Neural-network predictions for known or invented materials.

When Ru(0001) bonded to rhombohedral trifluoride-type AlF3(11−20) is calculated with ML-r2SCAN+rVV10 with HSE06 band edges, the Schottky barrier to the conduction band is 2.3 eV.

We ran ML-DD-RSH-CAM on nickel substituting for magnesium (Ni_Mg) in Cu2MgSiSeS3 (space group Cm) (remark: further charges may be stable) and found that its (+/0) defect level above the top of the valence band is 0.6 eV.

When Cs2SiTe2MoAu (space group P-1) is calculated with ML-DFT-r2SCAN, the CBM effective mass is 1.5 m_e.

When an oxygen self-interstitial (O_i) in Na7BiO6 (sodium bismuth oxide) (space group R3) (at the allowed chemical potentials that minimize its formation energy) is calculated with ML-r2SCAN with HSE06 band edges (remark: further charges may be stable), the defect formation energy E^f for a mid-gap Fermi level is 1.5 eV.

We ran ML-HSE06 with spin-orbit coupling where it matters, over all directions on Mg2Be7NbSiN9 (space group C2) and found that its CBM effective mass is 0.8 m_e.

When amorphous SiO2/HfO2 with a dipole layer of Al oxide (10.9×10¹⁴ cations/cm²) is calculated with ML-DFT-r2SCAN (remark: a learned potential made the glass; this method failed a lab check; the HfO2 is largely crystalline), the threshold-voltage change (ΔV_TH) is 0.20 V.

When the (11-22) surface of Zr2Fe7 (space group P-6m2) is calculated with ML-RPBE, the OOH adsorption energy using the revised PBE functional of Hammer, Hansen and Nørskov is 1.6 eV.

When cubic BN(110) grown on orthorhombic Zn2SnO4(100) [spinel (110)] is calculated with ML-r2SCAN+rVV10 with HSE06 band edges, the hole barrier from BN into Zn2SnO4 is 0.5 eV.

We ran ML-r2SCAN+rVV10 with HSE06 band edges on Fm-3m VN(100) on Ia-3 Mg3P2(110) (remark: this method failed a lab check) and found that its Schottky barrier to the conduction band is 0.6 eV.

We ran ML-r2SCAN+U+rVV10 on a (103)-oriented surface of Cr2Nb3WO12 (chromium niobium tungsten oxide) (space group I41md) and found that its IP is 5.2 eV.

When N on O's site in CaMgP3O2N5 (space group P21/c) is calculated with ML-r2SCAN with HSE06 band edges (remark: further charges may be stable), the (0/−) defect level above the top of the valence band is 1.1 eV.

We ran ML-r2SCAN+rVV10 on Fe90H10 glass (ρ = 3.156 g/cm³) (remark: a learned potential made the glass) and found that its E is 295 GPa.

When the β-Ga2O3/β-(Sc0.75In0.25)2O3 heterojunction, (010) orientation, at the in-plane lattice constant of β-Al0.5Ga1.5O3 is calculated with an ML model of a dielectric-dependent hybrid + spin-orbit coupling (remark: this method failed a lab check), the hole barrier from β-Ga2O3 into β-Sc1.5In0.5O3 is -0.1 eV.

When the lithium–copper anti-site defect pair in Li-Cu-Ga compound Li2CuGa (space group F-43m) (charge: 0) is calculated with ML-DFT-r2SCAN, the ΔE for site exchange of a nearby atom pair is 0.2 eV.

We ran ML-DFT-r2SCAN on ZrSe (zirconium selenide) (space group P-6m2) and found that its shear modulus G is 78 GPa.

When Ba2Ta2CrCoO10 (space group P-1) is calculated with ML-r2SCAN+U, with HSE06's ε∞, the static relative permittivity is 18.